Values estimated by a neural network for real and hypothetical materials:

When MgSc2HfO6 in R3 is calculated with ML-r2SCAN, the average electron effective mass is 4.9 m_e.
When Te16H13BrO2W in P-1 is calculated with ML-r²SCAN+rVV10, the average electron effective mass is 1.07 m_e.
We ran ML-r²SCAN+rVV10 on FeIn2Se4 in I-4 and found that its average electron effective mass is 1.63 m_e.
When CaGeO2(OH)2 in Cc is calculated with ML-r2SCAN, the average electron effective mass is 0.45 m_e.
We ran ML-r²SCAN+rVV10 on Y3BiO6 in Pca21 and found that its average electron effective mass is 1.17 m_e.
We ran ML-r2SCAN on Sr10Cu5W4CrO30 in I4/m and found that its average electron effective mass is 3.1 m_e.
When K2Cd(SeO3)2 in R-3m is calculated with ML-r2SCAN, the average electron effective mass is 0.73 m_e.
When LaTa3Ni4O12 in P1 is calculated with ML-r²SCAN+U, the average electron effective mass is 6.5 m_e.
When LiAlW2O8 in P-1 is calculated with ML-r2SCAN, the average electron effective mass is 7.6 m_e.
When Gd3Y5O12 in I4/mmm is calculated with ML-r2SCAN, the average electron effective mass is 0.66 m_e.
When RbAl3Sb2Te2 in I-4m2 is calculated with ML-r²SCAN+rVV10, without spin-orbit coupling, over all directions, the average electron effective mass is 0.33 m_e.
We ran ML-r²SCAN+rVV10 on C8H12N2S4 in P21/c and found that its average electron effective mass is 3.7 m_e.
When CuCeH2Cl8 in P-1 is calculated with ML-r²SCAN+rVV10, the average electron effective mass is 23.7 m_e.
We ran ML-r2SCAN on MgGa2GeO6 in C2/c and found that its average electron effective mass is 0.34 m_e.
When H40C32I7Br in Pc is calculated with ML-r²SCAN+rVV10, the average electron effective mass is 3.5 m_e.
We ran ML-r²SCAN+rVV10 on P2H19C9N5O12 in P-1 and found that its average electron effective mass is 11.1 m_e.
When CsNaSiS3 in I4/mmm is calculated with ML-r²SCAN+rVV10, the average electron effective mass is 0.81 m_e.
We ran ML-r²SCAN+rVV10 on Ge14H19O in P-1 and found that its average electron effective mass is 1.06 m_e.
When NbS2Cl2 in P-1 is calculated with ML-r²SCAN+rVV10, the average electron effective mass is 1.96 m_e.
We ran ML-r²SCAN+rVV10 on BaBeSiGeSe7 in P-1 and found that its average electron effective mass is 1.10 m_e.
When Ag2Zr3OF12 in R-3m is calculated with ML-r2SCAN, the average electron effective mass is 1.03 m_e.
When NbIn6Ru2I3O24 in P-1 is calculated with ML-r2SCAN, the average electron effective mass is 3.4 m_e.
We ran ML-r²SCAN+rVV10 on Rb3Mg2USe6 in P1 and found that its average electron effective mass is 9.3 m_e.
We ran ML-r²SCAN+U on nickel molybdate in R-3 and found that its average electron effective mass is 7.6 m_e.